| compound | symmetry | theory | result |
|---|---|---|---|
| BaTcO₃ | Pnma, #62 | ML-HSE06 hybrid DFT | high-frequency relative permittivity 5.81 |
| Cs₈In₆Si₇O₂₆ | Cm, #8 | ML-HSE06 hybrid DFT | high-frequency relative permittivity 2.85 |
| Zn₂FeTe₂S | P3m1, #156 | ML-r2SCAN and r2SCAN+rVV10 | high-frequency relative permittivity 8.4 |
| GdTlSnSe2O10 | Pc | ML-r2SCAN meta-GGA | high-frequency relative permittivity 3.36 |
| Mg₂ScWO₆ | P1, #1 | ML-HSE06 hybrid DFT | high-frequency relative permittivity 4.23 |
| NbVSOF₆ | P-1, #2 | ML-HSE06 hybrid DFT | high-frequency relative permittivity 2.69 |
| In3GaAg2Te4S | C2 | ML-HSE06 hybrid DFT | high-frequency relative permittivity 9.2 |
| Gd₅Lu₃Ti₂InO₁₇ | Pm, #6 | ML-r2SCAN and HSE06 | high-frequency relative permittivity 4.36 |
| LaVO₄ | I4₁/amd, #141 | ML-HSE06 hybrid DFT | high-frequency relative permittivity 3.64 |
| KZn4(PO4)3 | Pccn | ML-r2SCAN meta-GGA | r2SCAN-calculated ε_inf 2.63 |
| CrAsO₄ | Imma, #74 | ML-r2SCAN+U and HSE06 | high-frequency relative permittivity 3.48 |
| Mg2ScTaO6 | R3 | ML-r2SCAN meta-GGA | high-frequency relative permittivity 4.00 |